Please note that all values here are machine-learned estimates of the indicated method's results, not actual calculations or measurements. Some random noise has been added.

When interstitial Ti located at the Ge(001)/LaSi boundary (remark: an idealized interface) is treated with ML-r2SCAN, the interfacial dopant segregation energy is -3.1 eV.
The ML-r2SCAN prediction for the energy of segregation (dopant at the optimal interface site minus dopant in the semiconductor) of a single Ge atom replacing Si at the Si(001) face beneath a layer of Ti (hcp) (remark: an idealized interface) is about -0.6 eV.
In this work, the segregation energy per dopant atom for an extra Cu atom between lattice sites at the interface that Ge(001) forms with Rh2Sn (remark: an idealized interface) at the ML-r2SCAN level is -1.27 eV.
ML-r2SCAN | a substitutional B atom at the interface that Si(001) forms with TaGe2 (remark: an idealized interface) | segregation energy per dopant atom | -1.0 eV
Based on ML-r2SCAN, the segregation energy for the Sn_Ge substitutional defect in the interfacial region of MoSi2/Ge(110) (remark: an idealized interface) is estimated at about -0.31 eV.
Note on Zn on Si(001) with an interstitial Au atom at the interface (remark: an idealized interface): segregation energy (final minus initial energy as the dopant leaves the semiconductor interior for the best interface site) with ML-r2SCAN is -3.1 eV.
The ML-r2SCAN value of the interface segregation energy (referenced to the dopant inside the semiconductor, negative if the best interface site attracts it) for Mg on a host lattice site sitting between the Lu film and the Si(111) surface (remark: an idealized interface) is -3.1 eV.
For C on a host lattice site sitting between the amorphous SiO2 film and the Si(001) surface (remark: an idealized interface; a learned potential made the glass), the segregation energy (best interface site versus semiconductor bulk, negative values favour pile-up) expected from ML-r2SCAN is -1.3 eV.
Entry for an interface between Ta and SiGe(001) containing B substituting for Si (remark: an idealized interface): ML-r2SCAN energy of segregation (dopant at the optimal interface site minus dopant in the semiconductor) = about -0.8 eV.
For the Sb (arsenic type)/Si(111) heterointerface hosting the Ni_i defect (remark: an idealized interface), ML-r2SCAN gives the segregation energy per atom (most stable interface position minus a position inside the semiconductor) as -0.9 eV.
The interface segregation energy for an interstitial Ta atom at the interface of CaGe (CrB type) on Ge(001) (remark: an idealized interface), according to ML-r2SCAN, is -1.1 eV.
Entry for a substitutional Mg atom at the Si(001) face beneath a layer of amorphous Sc0.8Y0.2O1.5 (remark: an idealized interface; a learned potential made the glass): ML-r2SCAN segregation energy (energy change on moving the dopant from inside the semiconductor to its most stable interface site) = -1.35 eV.
In the case of an interstitial O atom at the Si(001) face beneath a layer of Ti (hcp) (remark: an idealized interface), the segregation energy (dopant energy at the best interface site minus that inside the semiconductor) from ML-r2SCAN is -0.4 eV.
Result for interstitial O at the junction of Mo and SiGe(001) (remark: an idealized interface), ML-r2SCAN level, segregation energy (dopant energy at the best interface site minus that inside the semiconductor): about -1.9 eV.
With ML-r2SCAN, the energy of segregation (dopant at the optimal interface site minus dopant in the semiconductor) for the Bi-on-Si substitution at the Si(111) face beneath a layer of PtGe (remark: an idealized interface) is -0.9 eV.
For the segregation energy for the Al interstitial at the interface of Si(110) with an overlayer of Er3Si5 (remark: an idealized interface), the ML-r2SCAN value is -2.8 eV.
The ML-r2SCAN data give the segregation energy for substitutional Al on the Si site at the interface of SiGe(110) with an overlayer of NiGa (remark: an idealized interface) as -1.2 eV.
